Estimates for ideal, clean interfaces

BeS(111)B (F-43m)/PtS(100) (P42/mmc) stack by ML-predicted r2SCAN+rVV10 => interface separation energy 1.46 J m⁻²
TiN(001) in contact with Y2SiO5(001) by ML-predicted r2SCAN+rVV10 (remark: this method failed a lab check: a work of adhesion's change between two substrates) => work of interfacial separation per unit area 0.97 J m⁻²